Output of a DFT surrogate for possibly hypothetical materials (not simulated directly):

At the ML-HSE06 hybrid DFT level, substitutional fluorine on the oxygen site in calcium gold oxide CaAu2O4 in I41/a, #88 (remark: further charges may be stable) shows a transition level above valence band (0/-1) of 2.73 eV.
According to ML-r²SCAN, quasi-harmonic to first order, the scandium titanium boride ScTi3B8 in P6/mmm, #191 has a mean linear thermal expansion at 300 K by r2SCAN of 5.5 10⁻⁶/K.
At the ML-r2SCAN meta-GGA level, Bi2Al3Na7K8P6 in P-1, #2 shows a mean lattice thermal conductivity with one isotope of each element at 300 K by the Boltzmann equation in r2SCAN of 0.59 W/(m K).
According to ML-r²SCAN+rVV10 with HSE06 band edges, P4/mmm TiAl(001) on Pnma GeSe(100) (remark: this method failed a lab check) has an electron barrier of 0.19 eV.